Estimates for ideal, clean interfaces

monoclinic Co2Al9(001) on a cubic ScSe(100) substrate by ML-estimated r2SCAN+rVV10 -> ideal work of separation (W_sep) 1.6 J/m^2
TiAl3-type NbGa3(112) on a cubic LaTe(100) substrate by ML-estimated r2SCAN+rVV10 -> ideal work of separation (W_sep) 1.5 J/m^2
triclinic CaGe2O5(010) on a tetragonal SnO(001) substrate by ML-estimated r2SCAN+rVV10 -> ideal work of separation (W_sep) 0.4 J/m^2
hexagonal WC(10-11) on a cubic SrHg(111) substrate by ML-estimated r2SCAN+rVV10 -> ideal work of separation (W_sep) 1.9 J/m^2
cubic HfC(100) on a rhombohedral KSmS2(10-14) substrate by ML-estimated r2SCAN+rVV10 (remark: this method failed a lab check: work of separation) -> ideal work of separation (W_sep) 0.6 J/m^2
tetragonal Sn(110) on a rhombohedral MgPSe3(0001) substrate by ML-estimated r2SCAN+rVV10 (remark: this method failed a lab check: work of separation) -> ideal work of separation (W_sep) 0.3 J/m^2
cubic TaC(100) on a cubic perovskite RbCaF3(100) substrate by ML-estimated r2SCAN+rVV10 (remark: this method failed a lab check: work of separation) -> ideal work of separation (W_sep) 1.1 J/m^2
pyrite CuS2(100) on an orthorhombic SiS2(010) substrate by ML-estimated r2SCAN+rVV10 (remark: this method failed a lab check: work of separation) -> ideal work of separation (W_sep) 0.3 J/m^2
cubic Lu2Ti2O7(110) on a rhombohedral NaTmS2(0001) substrate by ML-estimated r2SCAN+rVV10 -> ideal work of separation (W_sep) 0.6 J/m^2
hexagonal Co(0001) on a cubic TiC(100) substrate by ML-estimated r2SCAN+rVV10 -> ideal work of separation (W_sep) 3.5 J/m^2
C49 HfGe2(001) on a tetragonal CaMoO4(001) substrate by ML-estimated r2SCAN+rVV10 (remark: this method failed a lab check: work of separation) -> ideal work of separation (W_sep) 1 J/m^2
P63/mmc Ti2InN(0001) on P63/mcm Hf5Si3(10-11) by ML-estimated r2SCAN+rVV10 -> ideal work of separation (W_sep) 3.8 J/m^2
bct In(001) on a MgCu2-type ScNi2(111) substrate by ML-estimated r2SCAN+rVV10 -> ideal work of separation (W_sep) 2.6 J/m^2
Fm-3m Au(100) on Cmcm NbB(010) by ML-estimated r2SCAN+rVV10 -> ideal work of separation (W_sep) 3.7 J/m^2
R-3c InF3(10-14) on I4/mmm Ba4Sb2O(001) by ML-estimated r2SCAN+rVV10 -> ideal work of separation (W_sep) 1.8 J/m^2
cubic ScAs(100) on a half-Heusler TaRuSb(100) substrate by ML-estimated r2SCAN+rVV10 (remark: this method failed a lab check: work of separation) -> ideal work of separation (W_sep) 1.7 J/m^2
tetragonal CuAl2(110) on a monoclinic MoO2(10-1) substrate by ML-estimated r2SCAN+rVV10 -> ideal work of separation (W_sep) 2.6 J/m^2
orthorhombic Ag2BaSnS4(100) on a trigonal La2O2Se(0001) substrate by ML-estimated r2SCAN+rVV10 -> ideal work of separation (W_sep) 0.6 J/m^2
413 MAX phase AlTi4N3(0001) on an inverse perovskite Ti3InN(111) substrate by ML-estimated r2SCAN+rVV10 -> ideal work of separation (W_sep) 5 J/m^2
tetragonal Ni2B(110) on a hexagonal Ti3Se4(10-10) substrate by ML-estimated r2SCAN+rVV10 -> ideal work of separation (W_sep) 2.2 J/m^2
hexagonal Zr(10-10) on a trigonal PtSe2(0001) substrate by ML-estimated r2SCAN+rVV10 -> ideal work of separation (W_sep) 2.4 J/m^2
B1 TbTe(100) on a cubic AgCl(100) substrate by ML-estimated r2SCAN+rVV10 (remark: this method failed a lab check: work of separation) -> ideal work of separation (W_sep) 1.1 J/m^2
Fm-3m Pt(111) on Pna21 BeSiN2(100) by ML-estimated r2SCAN+rVV10 (remark: this method failed a lab check: work of separation) -> ideal work of separation (W_sep) 3.1 J/m^2
monoclinic Hf2Te(001) on a rhombohedral RbIO3(11-20) substrate by ML-estimated r2SCAN+rVV10 (remark: this method failed a lab check: work of separation) -> ideal work of separation (W_sep) 1.8 J/m^2
cubic ScPt(111) on a hexagonal Sc5Si3(0001) substrate by ML-estimated r2SCAN+rVV10 -> ideal work of separation (W_sep) 3.6 J/m^2
Pd(001) on HfO2(001) (tetragonal zirconia structure) by ML-estimated r2SCAN+rVV10 (remark: this method failed a lab check: a work of adhesion's change between two substrates) -> separation work 1.3 J/m^2
trigonal TiS2(0001) on a trigonal CaI2(0001) substrate by ML-estimated r2SCAN+rVV10 -> ideal work of separation (W_sep) 0.2 J/m^2
Fm-3m CaF2(110) on P-4m2 Si3Ge(110) [diamond structure (100)] by ML-estimated r2SCAN+rVV10 -> ideal work of separation (W_sep) 0.6 J/m^2
body-centered cubic Ta(100) on a monoclinic TaON(100) substrate by ML-estimated r2SCAN+rVV10 (remark: this method failed a lab check: work of separation) -> ideal work of separation (W_sep) 3 J/m^2
Pd(111)/Cu2O(111) by ML-estimated r2SCAN+rVV10 (remark: this method failed a lab check: a work of adhesion's change between two substrates) -> separation work 2.2 J/m^2
Im-3m V(110) on Fm-3m LuS(100) by ML-estimated r2SCAN+rVV10 -> ideal work of separation (W_sep) 2.4 J/m^2
orthorhombic Pd3Te2(110) on a trigonal CaZn2P2(0001) substrate by ML-estimated r2SCAN+rVV10 (remark: this method failed a lab check: work of separation) -> ideal work of separation (W_sep) 1.2 J/m^2